Calculated results with some random noise added

compound, symmetry, system, functional, remark, result
quartz-type GeO2, -, Al on Ge's site next to F on O's site, approximate HSE06, -, transition level below conduction band (+1/0) 5.12 eV
c-Si, -, As on Si's site next to Ga on Si's site, approximate HSE06, -, binding energy for E_F pinned at mid-gap 1.17 eV
cuprite (Cu2O), -, Mg on Cu's site next to a vacancy of O, approximate HSE06, Mg_Cu–v_O(0) has rearranged away from the named sites, binding energy with pair and constituents neutral 0.63 eV
beta-Ga2O3, C2/m, Al_Ga-Fe_Ga pair, approximate HSE06, -, binding energy (positive if they attract) (Al_Ga(0) + Fe_Ga(-1) → Al_Ga–Fe_Ga(-1)) 0.06 eV
HfO2, Pca21, missing O atom, approximate HSE06, -, -1/-2 charge-state transition energy above the VBM 5.11 eV
4H-SiC, -, B substituting for Si next to Mg substituting for Si, approximate HSE06, B_Si–Mg_Si can rearrange into a lower defect, binding energy (positive if they attract) (Fermi level at mid-gap) -0.33 eV
diamond-cubic Ge, -, 1NN complex of an interstitial O atom with S occupying one Ge site, approximate HSE06, -, "complex binding energy, S_Ge(+1) + O_i(0) → S_Ge–O_i(+1) 0.57 eV"
TiO2, -, "O-site C with an adjacent O vacancy in the 0 charge state, anatase", approximate HSE06, -, long-range migration barrier (along [0 1 0]) 2.5 eV
wurtzite AlN, -, As on N's site, approximate HSE06, As_N can rearrange into a lower defect, depth of the +2/+1 level below the CBM 4.64 eV
zinc-blende SiGe, -, "arsenic substituting for silicon next to boron on the germanium site, an ordered alloy", approximate HSE06, -, energy gain upon As_Si(+1) + B_Ge(-1) → As_Si–B_Ge(0) 0.2 eV
cubic BN, -, vacant N site next to a H interstitial, approximate HSE06, v_N–H_i can rearrange into a lower defect; v_N can rearrange into a lower defect, "energy lowering upon pairing, v_N(+1) + H_i(0) → v_N–H_i(+1) 3.89 eV"
α-Al2O3, R-3c, Ge_Al-Ti_Al complex, approximate HSE06, -, binding energy with pair and constituents neutral 0.57 eV
"Hf0.5Zr0.5O2 in hafnia's polar orthorhombic form, with Hf and Zr in alternate (001) planes", -, Si_int in charge state +4, approximate HSE06, -, migration barrier (along [1 0 0]) 2.05 eV
WSe2, P63/mmc, "Si migration by the interstitial mechanism, bulk 2H, charge +2", approximate HSE06, -, hopping barrier for long-range diffusion (within the (0 0 1) plane) 1.19 eV
cubic diamond (C), -, H at an interstitial site next to Si on the C sublattice, approximate HSE06, Si_C–H_i(0) is lower with its parts further apart, energy of the +1/0 transition above the valence band top 2.05 eV
wurtzite ZnO, P63mc, nearest-neighbour configuration of the Li-on-Zn substitution and a single Na atom replacing Zn, approximate HSE06, Li_Zn probably holds its hole too weakly here; a level of Na_Zn may be missing, binding energy evaluated at mid-gap -0.37 eV
"zircon, ZrSiO4", -, complex of nitrogen replacing an oxygen atom and a vacancy on the oxygen site, approximate HSE06, -, binding energy (positive if they attract) (N_O(+1) + v_O(+2) → N_O–v_O(+3)) -0.38 eV
ZrO2, P21/c, "migration of interstitial chlorine, monoclinic, charge -1", approximate HSE06, The r2SCAN search in 240 sites also met a path whose top is at only about 1.1 eV, energy barrier for diffusion (excluding formation) (within the (1 0 0) plane) 1.22 eV
SnO, P4/nmm, "chromium migration by the interstitial mechanism, tetragonal, charge 0, unpaired electrons: 2", approximate r2SCAN, "At the lowest form or the saddle a carrier is only weakly bound, and spreads over much of the supercell; If the spin changes on the way, to 4 unpaired electrons, the barrier in r2SCAN in the smaller cell could be as low as 1.52 eV", migration enthalpy (within the (0 0 1) plane) 1.86 eV
zinc-blende InP, -, Mg on the In sublattice next to Cd occupying one In site, approximate HSE06, -, binding energy of the pair in charge state -1 0.2 eV
zinc-blende GaAs, -, Ga_As-N_As pair, approximate HSE06, -, complex binding energy for total charge 0 0.1 eV
Pt, Fm-3m, "mobile interstitial N, fcc", approximate r2SCAN, -, activation energy for migration (in all three dimensions) 1.81 eV
zinc-blende AlAs, F-43m, first-neighbour pair formed by an empty As lattice site and Be on the Al sublattice, approximate HSE06, the host may rearrange around Be_Al–v_As(-2), "complex binding energy, Be_Al(-1) + v_As(-1) → Be_Al–v_As(-2) -0.45 eV"
α-quartz SiO2, -, potassium atom at an interstitial site beside aluminum on the silicon site, approximate HSE06, -, binding energy (positive if they attract) (Fermi level at mid-gap) 1.19 eV